VFe2Sn2BrF14 (space group No. 12) by ML-DFT-HSE06 → optical permittivity ε_opt 3.01
Ba3H2Si2O6 (space group No. 31) by ML-DFT-HSE06 → optical permittivity ε_opt 3.02
MgS0.4375Se0.5625/AlAs on In0.275Al0.725As(001) by ML-HSE06 with spin–orbit coupling (remark: this method failed a lab check) → conduction band offset (AlAs relative to MgS0.4375Se0.5625) -0.20 eV
crystalline Ti3Fe/ZrO2 interface, with 4.5 interfacial O atoms per nm² by ML-DFT-r2SCAN (remark: a learned potential made the glass) → work per unit area to separate the interface without relaxation 4.38 J/m²
BSi2 (space group No. 164) by ML-r2SCAN+rVV10 → enthalpy of formation 0.09 eV atom⁻¹
film of LuSi on c-BN(001) by ML-DFT-r2SCAN → specific interfacial energy 2.99 J/m²
Pb2PoS (space group No. 166), (20-25) surface by ML-r2SCAN+rVV10 → E_surf 0.38 J/m²
amorphous Si57C43 oxide by ML-r2SCAN+rVV10 (remark: a learned potential made the glass) → energy of formation ΔE_f -2.68 eV atom⁻¹